# Output of a DFT surrogate for materials that may not exist (not calculations)

Calculations on Y13Ge3P14Rh24 (P4/mmm) with ML-r2SCAN yield a formation energy with SOC of -1.18 eV per atom. With ML-r²SCAN+rVV10, we obtain for Na2CaNpSe4 (P2/m) a formation energy with SOC of -1.76 eV per atom. Calculations on HfGeIrPt (Pmmm) with ML-r2SCAN yield a formation energy with SOC of -0.76 eV per atom. With ML-r2SCAN, we obtain for TaNbCuRePd7Au (P4/nmm) a formation energy with SOC of -0.26 eV per atom. Calculations on CaMgMnI6 (P-31c) with ML-r²SCAN+U+rVV10 yield a formation energy with SOC of -1.27 eV per atom. Calculations on Ni6TaVTe8 (R-3m) with ML-r²SCAN+rVV10 yield a formation energy with SOC of -0.25 eV per atom. Calculations on KNaGeO3 (Pna21) with ML-r2SCAN yield a formation energy with SOC of -1.94 eV per atom. With ML-r2SCAN, we obtain for YSc6Zr (P-6m2) a formation energy with SOC of 0.02 eV per atom. Calculations on Ca4In3Sn (I4/mmm) with ML-r2SCAN yield a formation energy with SOC of -0.59 eV per atom. With ML-r2SCAN, we obtain for Sc3VPt4 (R-3m) a formation energy with SOC of -1.10 eV per atom. Calculations on Zn2MnTeO6 (C2/c) with ML-r²SCAN+U yield a formation energy with SOC of -1.61 eV per atom. Calculations on Ni2Pt5Ga2 (C2/m) with ML-r2SCAN yield a formation energy with SOC of -0.34 eV per atom. Calculations on Mg2CoAl2 (C2/c) with ML-r2SCAN yield a formation energy with SOC of -0.08 eV per atom. Calculations on Cs3InBi2 (Ibam) with ML-r²SCAN+rVV10 yield a formation energy with SOC of -0.52 eV per atom. With ML-r2SCAN, we obtain for palladium(III) chloride (P63/m) a formation energy with SOC of -0.57 eV per atom. With ML-r²SCAN+rVV10, we obtain for Ag4Ge2Te4SO (Cmc21) a formation energy with SOC of -0.19 eV per atom.